ML-r2SCAN+rVV10 gives 2L-NbFeSe2 (remark: this method failed a lab check) a work of separation of 0.350 J/m². ML-r2SCAN+rVV10 gives the (110) surface of RuGa15Bi8P8 in C2 a surface energy of 0.73 J/m². ML-r2SCAN meta-GGA gives the (2 1 1) surface of Sr2Sn in Pnma a surface energy of 0.63 J/m². an ML model of a dielectric-dependent hybrid+SOC predicts that the β-Al0.25In0.25Ga1.5O3/β-AlGaO3 heterojunction on β-Al0.5Ga1.5O3(010) (remark: this method failed a lab check) has an electron barrier from the first layer into the second of 1.16 eV. ML-r2SCAN meta-GGA gives In4Cu11Si2Rh2Au8 in P-42m a formation energy of -0.11 eV per atom. ML-r2SCAN meta-GGA gives In2ThO4ClF in P-3m1 a formation energy of -2.67 eV per atom. ML-HSE06 hybrid DFT predicts that Ca2Al2SnN4 in P-1 has a predicted band gap of 2.16 eV. ML-r2SCAN meta-GGA gives Y2Mg3Co2 in Cmmm a shear modulus of 29.4 GPa. ML-r2SCAN+rVV10 with HSE06 band edges predicts that Fm-3m TiN(100) deposited on Pnma ThSe2(001) (remark: this method failed a lab check) has an electron barrier of 0.06 eV. ML-r2SCAN meta-GGA predicts that Ra12LiLu2Co2Sn3 in Pm has a shear modulus of 8.0 GPa. ML-r2SCAN+rVV10 gives amorphous Si46C27H27 at 1.987 g/cm³ (remark: a learned potential made the glass) a formation energy of 0.16 eV/atom. ML-HSE06+SOC predicts that the AlSb/In0.75Ga0.25As0.5625Sb0.4375 heterojunction on InAs(110) (remark: this method failed a lab check) has a hole barrier from the first layer into the second of -0.17 eV. ML-r2SCAN+rVV10 predicts that Tl4SnI6 in P4/mnc has an electron effective mass of 0.34 electron masses. ML-r2SCAN meta-GGA predicts that LaMg9Zn3 in C2/m has a bulk modulus of 48.7 GPa. ML-r2SCAN+U gives Zn2Sb8O17 in P-1 a formation energy of -1.51 eV per atom. ML-HSE06+SOC gives the GaAsP (P fraction 0.0625)/GaAsSb (Sb fraction 0.75) heterojunction on MgS0.5Se0.5(001) (remark: this method failed a lab check) an electron barrier from the first layer into the second of 0.34 eV. ML-HSE06 hybrid DFT gives PbZn(CN2)2 in I-42d a predicted band gap of 3.95 eV. ML-HSE06 hybrid DFT gives Cs4SrF6 in R-3c a predicted band gap of 7.56 eV. ML-r2SCAN meta-GGA predicts that Ca2Au4As3 in I-4m2 has a bulk modulus of 77 GPa. ML-r2SCAN+rVV10 predicts that F-43m SiC(110) on P63mc ZnO(10-10) (remark: this method failed a lab check) has a work of separation of 2.74 J/m². ML-r2SCAN meta-GGA gives PuSnSbPbS4 in I222 (remark: without LO-TO splitting) a highest zone-center phonon of 276 cm⁻¹. ML-r2SCAN+rVV10 gives Bi(0001)/N-terminated MoN(11−20) (remark: this method failed a lab check) a work of separation of 0.42 J/m². ML-HSE06 hybrid DFT gives non-crystalline Si23.8Al7.8Y7.4O42.1N18.9 (remark: a learned potential made the glass) a predicted gap with tail states of 4.57 eV. ML-r2SCAN meta-GGA predicts that Sc4SnZrSb in Cmcm has a predicted band gap of 0.00 eV.